Estimates for ideal, clean interfaces

{"formula": "cubic AlP(110) on a B1 KI(110) substrate", "xc": "estimated r²SCAN+rVV10", "work of separation [J/m²]": 0.4}
{"formula": "P-3m1 Co2AlSi2(0001) on P-31c Ti6O(0001)", "xc": "estimated r²SCAN+rVV10", "work of separation [J/m²]": 4.4}
{"formula": "cubic BaMoO₃(100) on a rutile IrO₂(110) substrate", "xc": "estimated r²SCAN+rVV10", "work of separation [J/m²]": 2.3}
{"formula": "Pnma Sr2Sn(001) on I-42m Cu2CdSnS4(001)", "xc": "estimated r²SCAN+rVV10", "work of separation [J/m²]": 1.3}
{"formula": "tetragonal Ti₂N(110) on a rhombohedral RbYS₂(0001) substrate", "xc": "estimated r²SCAN+rVV10", "remark": "this method failed a lab check: work of separation", "work of separation [J/m²]": 0.8}
{"formula": "P6/mmm VB2(10-11) on Fm-3m Ni(111)", "xc": "estimated r²SCAN+rVV10", "work of separation [J/m²]": 4.1}
{"formula": "orthorhombic MoP₂(010) on a rhombohedral CdCN₂(112̄0) substrate", "xc": "estimated r²SCAN+rVV10", "remark": "this method failed a lab check: work of separation", "work of separation [J/m²]": 0.6}
{"formula": "rhombohedral RbTbSe₂(101̄4) on a tetragonal BaTiO₃(210) substrate", "xc": "estimated r²SCAN+rVV10", "work of separation [J/m²]": 1.2}